Co₃NiAl₄ in P4/mmm, (100) slab / ML-r2SCAN / electron work function 4.32 eV